Machine-learning estimates, not calculations

Within ML-HSE06, substitutional Cd on the Ga site in the first coordination shell of Mo occupying one Ga site in alpha-GaN is found to have a binding energy of the complex formed via Cd_Ga(-1) + Mo_Ga(0) → Cd_Ga–Mo_Ga(-1) of 0.16 eV.
A nearest-neighbor pair of interstitial nickel and silicon on the aluminum site in α-Al2O3 was studied in surrogate HSE06, where its binding energy (positive if they attract) (Si_Al(-2) + Ni_i(-1) → Si_Al–Ni_i(-3)) equals 1.98 eV.
Within ML-predicted HSE06, B on Mo's site next to interstitial vanadium (V, which isn't a vacancy) in 2H-MoS2 (P63/mmc) is found to have a binding energy (positive if they attract) (B_Mo(-2) + vanadium_i(+2) → B_Mo–vanadium_i(0)) of 2.72 eV.
Within ML-HSE06, the As_Ti-C_Ti complex in anatase TiO2 is found to have a Fermi-level-dependent binding energy at the conduction band's bottom of 0.75 eV.
Li on In's site next to interstitial In in zinc-blende InP (F-43m) was studied in ML-HSE06, where its complex binding energy, Li_In(-2) + In_i(+3) → Li_In–In_i(+1) equals 3.23 eV.
Yttrium in place of one zinc atom paired with a vacancy on the zinc site in InGaZnO4 (P2/m) (an ordered alloy) was studied in ML-HSE06, where its binding energy (positive if they attract) (between neutral defects) equals 2.57 eV.
The Ba_Hf-Ni_i pair in monoclinic HfO2 was studied in estimated HSE06, where its pair binding energy (Ba_Hf(-2) + Ni_i(+2) → Ba_Hf–Ni_i(0)) equals 1.47 eV.
Within estimated HSE06, the 1NN complex of the Cr interstitial with an empty Ga lattice site in CuAu-I ordered InGaAs2 (P-4m2) (an ordered alloy) is found to have a charge-conserving binding energy for v_Ga(-2) + Cr_i(+1) → v_Ga–Cr_i(-1) of 2.16 eV.
S on the O sublattice and a vacancy left by a missing Mg atom on neighbouring sites in periclase (MgO) was studied in surrogate HSE06, where its binding energy evaluated at the conduction band's bottom equals 0.9 eV.
Within ML-HSE06, Al on the Ge site next to Te replacing a Ge atom in diamond-cubic Ge (Fd-3m) is found to have a binding energy, neutral complex from neutral partners of 1.59 eV.
P on B's site next to interstitial Cl in h-BN (P63/mmc) was studied in ML-estimated HSE06, where its binding energy associated with P_B(0) + Cl_i(+1) → P_B–Cl_i(+1) equals 2.94 eV.
Within surrogate HSE06, one Al atom in place of a host Si atom with Na on the Si sublattice as its nearest neighbour in α-quartz SiO2 (P3221) is found to have an energy released by the reaction Al_Si(-1) + Na_Si(0) → Al_Si–Na_Si(-1) of 1.19 eV.